B impurity in Ni at T = 550 K by ML-r2SCAN -> intergranular segregation free energy -1.63 eV
Al impurity in Mo at T = 500 K by ML-r2SCAN -> intergranular segregation free energy -0.25 eV
Mg impurity in Ru at T = 450 K by ML-r2SCAN -> intergranular segregation free energy -0.60 eV
Rh impurity in Pt at T = 500 K by ML-r2SCAN -> intergranular segregation free energy 0.06 eV
N impurity in Au at T = 700 K by ML-r2SCAN -> intergranular segregation free energy -0.31 eV
V impurity in Ta at T = 700 K by ML-r2SCAN -> intergranular segregation free energy -0.35 eV
O in Cu at 500 K by ML-r2SCAN -> intergranular segregation free energy -0.87 eV
O in Al at 650 K by ML-r2SCAN -> intergranular segregation free energy -0.31 eV
I impurity in Mo at T = 550 K by ML-r2SCAN -> intergranular segregation free energy -1.75 eV
Ba impurity in Pd at T = 450 K by ML-r2SCAN -> intergranular segregation free energy -1.49 eV
Ba impurity in Ru at T = 600 K by ML-r2SCAN -> intergranular segregation free energy -1.92 eV
Mn in Cu at 700 K by ML-r2SCAN -> intergranular segregation free energy -0.23 eV